Values estimated by a neural network for known or invented materials.

lanthanum pentaphosphate [P1, #1] / ML-DFT-r2SCAN / electron effective mass m* 29 m_0
Li₄RuIrO₆ [C2, #5] / ML-DFT-r2SCAN / electron effective mass m* 6.0 m_0
CsTlIn₂Br₈ [R-3, #148] / ML-r2SCAN+rVV10 / electron effective mass m* 0.61 m_0
Ho₂Sn₂BiRuO₁₁ [Pm, #6] / ML-r2SCAN+U / electron effective mass m* 4.2 m_0